Calculated results with some random noise added

{"compound": "InGaZnO4", "space_group": "P2/m", "system": "fluorine–lithium complex (F_i–Li_Zn), an ordered alloy", "method": "approximate hybrid DFT (HSE06)", "remark": "Li_Zn–F_i(0) can rearrange into a lower defect; Li_Zn–F_i can rearrange into a lower defect; F_i can rearrange into a lower defect", "binding energy (positive if they attract) (between neutral defects) [eV]": 0.72}
{"compound": "BN", "space_group": "P63/mmc", "system": "migration of the gold interstitial, hexagonal, singly positive", "method": "approximate hybrid DFT (HSE06)", "migration barrier (within the (0 0 1) plane) [eV]": 0.08}
{"compound": "Y2O3", "space_group": "Ia-3", "system": "Ge migration by the interstitial mechanism, bixbyite, charge +4", "method": "approximate DFT (r2SCAN)", "migration barrier (in all three dimensions) [eV]": 1.95}
{"compound": "4H-SiC", "system": "oxygen–phosphorus complex (O_i–P_Si)", "method": "approximate hybrid DFT (HSE06)", "binding energy (positive if they attract) (P_Si(+1) + O_i(0) → P_Si–O_i(+1)) [eV]": 0.1}
{"compound": "sapphire (Al2O3)", "system": "magnesium–carbon complex (Mg_Al–C_O)", "method": "approximate hybrid DFT (HSE06)", "remark": "C_O–Mg_Al(+5) may not be converged; C_O(+6) may not be converged", "binding energy (positive if they attract) (C_O(+6) + Mg_Al(-1) → C_O–Mg_Al(+5)) [eV]": 3.21}
{"compound": "rock-salt MgO", "system": "vacancy–titanium complex (V_Mg–Ti_Mg)", "method": "approximate hybrid DFT (HSE06)", "transition level above valence band (-1/-2) [eV]": 5.91}
{"compound": "ZrO2", "space_group": "P21/c", "system": "migration of the gold interstitial, monoclinic, singly negative", "method": "approximate DFT (r2SCAN)", "remark": "The r2SCAN search in 96 sites also met a path whose top is at only about 1.3 eV", "migration barrier (within the (1 0 0) plane) [eV]": 2.38}
{"compound": "zinc-blende GaAs", "space_group": "F-43m", "system": "selenium–beryllium complex (Se_As–Be_Ga)", "method": "approximate hybrid DFT (HSE06)", "binding energy (positive if they attract) (between neutral defects) [eV]": 1.46}
{"compound": "cubic CaF2", "system": "vacancy–lanthanum complex (V_F–La_Ca)", "method": "approximate hybrid DFT (HSE06)", "transition level below conduction band (0/-1) [eV]": 0.67}
{"compound": "C", "space_group": "Fd-3m", "system": "beryllium–arsenic complex (Be_C–As_C)", "method": "approximate hybrid DFT (HSE06)", "binding energy (positive if they attract) (Fermi level at the conduction band's bottom) [eV]": 2.62}
{"compound": "HfO2", "space_group": "Pca21", "system": "C on O's site next to Sr on Hf's site", "method": "approximate hybrid DFT (HSE06)", "binding energy (positive if they attract) (C_O(-1) + Sr_Hf(-2) → C_O–Sr_Hf(-3)) [eV]": -0.3}
{"compound": "hexagonal La2O3", "system": "vacancy–aluminum complex (V_La–Al_La)", "method": "approximate hybrid DFT (HSE06)", "remark": "the host may rearrange around Al_La–v_La(0); the host may rearrange around Al_La–v_La(-1); Al_La–v_La can rearrange into a lower defect", "transition level below conduction band (0/-1) [eV]": 4.24}
{"compound": "ZnS", "space_group": "F-43m", "system": "Sn migration by the interstitial mechanism, zinc-blende, charge +2", "method": "approximate DFT (r2SCAN)", "remark": "In r2SCAN a form with the displaced host atom further from the guest, or the host further rearranged, lies up to 0.2 eV below the lowest compact form", "migration barrier (in all three dimensions) [eV]": 0.16}
{"compound": "diamond cubic Si", "space_group": "Fd-3m", "system": "Al on Si's site next to Sn on Si's site", "method": "approximate hybrid DFT (HSE06)", "remark": "Al_Si–Sn_Si(+1) may not be converged; Al_Si–Sn_Si(0) may not be converged; at or just beyond a band edge in HSE06", "transition level above valence band (+1/0) [eV]": 0.32}
{"compound": "cuprite Cu2O", "system": "vacancy–zinc complex (V_O–Zn_Cu)", "method": "approximate hybrid DFT (HSE06)", "binding energy (positive if they attract) (Zn_Cu(-1) + v_O(0) → Zn_Cu–v_O(-1)) [eV]": 0.53}
{"compound": "2H-MoS2", "space_group": "P63/mmc", "system": "Cl on S's site next to O on S's site", "method": "approximate hybrid DFT (HSE06)", "binding energy (positive if they attract) (Fermi level at the conduction band's bottom) [eV]": -0.15}
{"compound": "Sc2O3", "space_group": "Ia-3", "system": "B migration by the interstitial mechanism, bixbyite, charge +3", "method": "approximate DFT (r2SCAN)", "migration barrier (in all three dimensions) [eV]": 2.23}
{"compound": "anatase TiO2", "space_group": "I41/amd", "system": "Al on Ti's site next to a vacancy of O", "method": "approximate hybrid DFT (HSE06)", "binding energy (positive if they attract) (Al_Ti(0) + v_O(+2) → Al_Ti–v_O(+2)) [eV]": -0.2}
{"compound": "BeO", "space_group": "P63mc", "system": "Ru migration by the interstitial mechanism, wurtzite, charge +2", "method": "approximate DFT (r2SCAN)", "migration barrier (in all three dimensions) [eV]": 2.97}
{"compound": "tetragonal GeO2", "system": "gallium–aluminum complex (Ga_Ge–Al_Ge)", "method": "approximate hybrid DFT (HSE06)", "remark": "the host may rearrange around Al_Ge–Ga_Ge(+1)", "binding energy (positive if they attract) (Al_Ge(0) + Ga_Ge(0) + h⁺ → Al_Ge–Ga_Ge(+1)) [eV]": 0.22}
{"compound": "HfZrO4", "space_group": "Pc", "system": "titanium–aluminum complex (Ti_Hf–Al_Zr), an ordered alloy", "method": "approximate hybrid DFT (HSE06)", "remark": "the host may rearrange around Al_Zr–Ti_Hf(+1)", "transition level above valence band (+1/0) [eV]": 0.4}
{"compound": "2H-AlN", "system": "scandium–oxygen complex (Sc_Al–O_N)", "method": "approximate hybrid DFT (HSE06)", "binding energy (positive if they attract) (Fermi level at the conduction band's bottom) [eV]": 0.67}
{"compound": "β-Ga2O3", "space_group": "C2/m", "system": "zinc–carbon complex (Zn_Ga–C_O)", "method": "approximate hybrid DFT (HSE06)", "transition level above valence band (0/-1) [eV]": 2.78}
{"compound": "wurtzite GaN", "space_group": "P63mc", "system": "Mn on Ga's site next to interstitial Be", "method": "approximate hybrid DFT (HSE06)", "binding energy (positive if they attract) (between neutral defects) [eV]": 2.49}
{"compound": "WSe2", "space_group": "P63/mmc", "system": "nitrogen–vacancy pair moving on the selenium sublattice, bulk 2H, singly negative", "method": "approximate DFT (r2SCAN)", "migration barrier (within the (0 0 1) plane) [eV]": 2.67}
{"compound": "Si2N2O", "space_group": "Cmc21", "system": "hydrogen–oxygen complex (H_i–O_N)", "method": "approximate hybrid DFT (HSE06)", "binding energy (positive if they attract) (between neutral defects) [eV]": 3.73}
{"compound": "zinc-blende SiGe", "system": "vacancy–boron complex (V_Si–B_Si), an ordered alloy", "method": "approximate hybrid DFT (HSE06)", "remark": "B_Si–v_Si can rearrange into a lower defect; B_Si(-1) can rearrange into a lower defect", "binding energy (positive if they attract) (B_Si(-1) + v_Si(+1) → B_Si–v_Si(0)) [eV]": 0.52}
{"compound": "cubic ZnSe", "system": "nitrogen–lithium complex (N_Se–Li_Zn)", "method": "approximate hybrid DFT (HSE06)", "binding energy (positive if they attract) (Li_Zn(-1) + N_Se(-1) + h⁺ → Li_Zn–N_Se(-1)) [eV]": 0.62}
{"compound": "alpha-Ge", "system": "antimony–aluminum complex (Sb_Ge–Al_Ge)", "method": "approximate hybrid DFT (HSE06)", "binding energy (positive if they attract) (between neutral defects) [eV]": 0.82}